K$_5$Be$_8$Zn$_{12}$P$_{15}$ (Aea2, No. 41), K$_\text{i}$, defect formation energy minimized over growth conditions by ML-r2SCAN with HSE06 band edges (remark: further charges may be stable) => defect formation energy with E$_F$ halfway between the VBM and CBM 3.00 eV
niobyl phosphate (NbPO$_5$) (Pnma, No. 62) by ML-r2SCAN+U => formation energy -2.71 eV/atom
Cs$_2$Li$_2$PuCu$_3$I$_6$O$_{22}$ (P$\bar{1}$, No. 2), Li hopping between interstitial positions, ion charge: 2, path: the easiest by ML-HSE06 on a learned potential's paths => migration energy ΔE$_m$ 0.50 eV
Y2RhIrGa (Imm2) by ML-DFT-r2SCAN => modulus of rigidity (G) 40.3 GPa
Ba$_2$SrLi$_3$Bi$_3$S$_9$ (P2$_1$, No. 4) by ML-DFT-r2SCAN (remark: without LO-TO splitting) => highest-frequency Γ mode without LO–TO splitting 381 cm⁻¹
Ta3InB4S2 (P-6m2) by ML-DFT-HSE06 => predicted band gap 0.00 eV
a-In$_{0.67}$Sn$_{0.15}$Ga$_{0.09}$Zn$_{0.09}$O$_{1.53}$ by ML-DFT-r2SCAN (remark: a learned potential made the glass) => static dielectric constant 15.5
KLa$_2$Sb$_3$O$_{11}$ (Pn$\bar{3}$, No. 201), Sb hopping between interstitial positions, ion charge: 1, path: the easiest by ML-r2SCAN on a learned potential's paths => migration energy ΔE$_m$ 1.66 eV
Mg$_3$Se$_2$S (Cc, No. 9), Mg$_\text{Se}$, defect formation energy minimized over growth conditions by ML-r2SCAN+rVV10 with HSE06 band edges (remark: further charges may be stable) => defect formation energy with E$_F$ halfway between the VBM and CBM 2.05 eV
amorphous SiO$_2$/HfO$_2$ with a mixed-oxide dipole layer (75% Sr, 25% Al) by ML-DFT-r2SCAN (remark: a learned potential made the glass; this method failed a lab check; the HfO2 is largely crystalline) => threshold voltage shift -0.889 V
amorphous Zr79Ni21 oxide by ML-r2SCAN+rVV10 (remark: a learned potential made the glass) => Young's modulus 136 GPa
Al$_2$Cd$_{10}$AgPt (P2$_1$/m, No. 11) by ML-DFT-r2SCAN => predicted band gap 0.00 eV
Ho$_2$O$_3$/GaN interface by ML-r2SCAN with hybrid band edges (remark: a learned potential made the glass; this method failed a lab check; 4f levels left out) => conduction-band edge of Ho$_2$O$_3$ above that of GaN 1.23 eV
Pb$_4$Bi$_2$Te$_7$ (R$\bar{3}$m, No. 166), V$_\text{Pb}$ by ML-r2SCAN with HSE06 band edges (remark: further charges may be stable) => (−1/0) thermodynamic transition level above the valence band edge 0.03 eV
C$_8$H$_8$INO$_4$S (P$\bar{1}$, No. 2), (100) slab by ML-DFT-r2SCAN => ionization energy 5.94 eV
BaIr$_2$O$_5$ (C2/m, No. 12), (10$\bar{1}$) slab by ML-DFT-r2SCAN => WF 4.39 eV